Estimates for ideal, clean interfaces

According to ML-predicted r2SCAN+rVV10, the B-terminated aluminium diboride-structured VB2 (0001)–Ag (001) interface (remark: this method has passed no lab check, and failed one on pairs that react) has a work of separation of 2.41 J/m^2.
At the ML-predicted r2SCAN+rVV10 level, a L12 CuAu3 (111)/monoclinic MoO2 (10-1) stack shows a work of separation of 0.9 J/m^2.
At the ML-predicted r2SCAN+rVV10 level, P63/mmc Zn(0001) on Pmmn Cu3Ge(100) shows a work of separation of 1.91 J/m^2.
At the ML-predicted r2SCAN+rVV10 level, P4/nmm BaHCl(001) on R-3m Ca2AsI(10-14) shows a work of separation of 0.77 J/m^2.
At the ML-predicted r2SCAN+rVV10 level, a cubic YbHg (111)/cubic CoSi2 (111) stack shows a work of separation of 2.26 J/m^2.
According to ML-predicted r2SCAN+rVV10, a CsCl-type NdCd (100)/tetragonal Sr2Nb5O9 (001) stack has a work of separation of 1.88 J/m^2.
According to ML-predicted r2SCAN+rVV10, Fm-3m PaN(111) on Fd-3m Fe3O4(100) has a work of separation of 3.55 J/m^2.
At the ML-predicted r2SCAN+rVV10 level, Fm-3m Na2O(111) on I4/mmm Tb2O2Te(101) shows a work of separation of 1.07 J/m^2.
According to ML-predicted r2SCAN+rVV10, Pm-3m YbIn(110) on P-4m2 Ga2AsP(001) [zincblende (100)] (remark: this method failed a lab check: work of separation) has a work of separation of 1.78 J/m^2.
At the ML-predicted r2SCAN+rVV10 level, a hexagonal TaSi2 (0001)/cubic Cs2SnCl6 (111) stack (remark: this method failed a lab check: work of separation) shows a work of separation of 0.86 J/m^2.
According to ML-predicted r2SCAN+rVV10, a C15 ScNi2 (111)/cubic Ir (111) stack has a work of separation of 5.18 J/m^2.
At the ML-predicted r2SCAN+rVV10 level, a CsCl-type SmRh (111)/cubic RuAl (111) stack shows a work of separation of 4.28 J/m^2.